Calculated results with some random noise added

We ran approximate hybrid DFT (HSE06) on a F interstitial neighboring Ga-site Ca in wurtzite gallium nitride (remark: Ca_Ga–F_i(+1) can rearrange into a lower defect; Ca_Ga–F_i(0) can rearrange into a lower defect; Ca_Ga–F_i can rearrange into a lower defect) and found that its E<sub>CBM</sub> - E(0/+) is 3.04 eV.
When Zr-site Mg neighboring O-site C in monoclinic zirconium dioxide (P2<sub>1</sub>/c, no. 14) is calculated with approximate hybrid DFT (HSE06) (remark: the host may rearrange around C_O–Mg_Zr(+6); C_O–Mg_Zr(+6) may not be converged), the E<sub>CBM</sub> - E(4+/6+) is 4.73 eV.
When Hf-site Sr neighboring Hf-site Si in monoclinic hafnia (P2<sub>1</sub>/c, no. 14) is calculated with approximate hybrid DFT (HSE06) (remark: some electrons of Si_Hf–Sr_Hf(-4) may be the host's own), the E<sub>CBM</sub> - E(4-/2-) is 0.08 eV.
When a N-site vacancy neighboring Al-site Zn in 2H-aluminum nitride is calculated with approximate hybrid DFT (HSE06) (remark: at or just beyond a band edge in HSE06), the E<sub>CBM</sub> - E(3-/2-) is -0.42 eV.
We ran approximate hybrid DFT (HSE06) on Sb vacancy in zinc-blende GaSb (F-43m) (remark: v_Sb(-1) can rearrange into a lower defect; v_Sb can rearrange into a lower defect) and found that its E<sub>CBM</sub> - E(-/+) is 0.6 eV.